K2Sn(ONa)6 (P4/ncc) was studied in ML-r2SCAN meta-GGA, where its static εr equals 8.0. La3NiAlS7 (P6_3) was studied in ML-r2SCAN and HSE06, where its static εr equals 15.9.